Estimates, from a fitted model

# ML-estimated static dielectric constant; ML-estimated bulk modulus K [GPa]; ML-estimated forbidden gap [electron-volts]; ML-estimated Debye temperature [K]; ML-estimated volume per atom [Å³]
VB5S (Pnma), 11.0 181 1.61 927 9.0
CsPrTe₄, 13.1 28.3 0.95 162 38
AgNb₀.₆₆O₃Ta₀.₃₄, 356 152 2.76 371 12.2
Tl₀.₉₂Ag₀.₀₈Cl, 28.5 22.8 3.15 126 29
AsO₄Tl₃, 14.6 20.0 2.97 137 20
Be4Al2Si2Ru2O15, 7.0 167 3.10 710 10.1
KH3WSO8, 6.8 24.5 4.47 264 12.6
Ca₂LuNbO₆, 26.9 150 3.96 481 12.8
Ge₂La₃Na₄O₁₈P₃, 10.9 94 5.77 464 12.8
TiH3NO5, 8.2 26.4 3.86 354 10.2
Nb₂O₂₂Ti₄Tl₃V₃, 31.8 72 2.47 363 14.6
Al2SnO5, 9.7 180 5.45 647 10.7
Ba2NbIn0.6Lu0.4La0.036O6.05, 35.5 146 3.80 421 14.4
MgO₉Sr₃Ta₂, 27.4 148 4.49 453 12.8
NbO₆TiY, 25.2 151 3.62 522 12.0
Ca₄Gd₀.₉Nd₀.₁Fe₃O₁₀, 20.7 140 2.33 477 12.6
Ba₀.₃₈₄Sr₁.₅₃₆Nd₀.₀₄Ce₀.₀₄MgGe₂O₇, 9.4 90 5.11 413 14.7
HfO₄Te, 19.0 76 4.02 298 14.0
FeMn₂O₈ReTa, 22.4 142 1.34 400 11.5
Y2.91Ca0.09GaO6, 12.9 152 5.55 490 13.5
Li₀.₉₇Na₀.₀₃AlMo₂O₈, 7.6 63 4.14 427 12.9
N₂Nd₄O₃, 28.0 121 1.85 346 16.5
O₃PrTl, 22.5 136 2.24 317 14.7
Br₂F₁₅MgRb₃, 5.1 16.6 4.95 206 16.6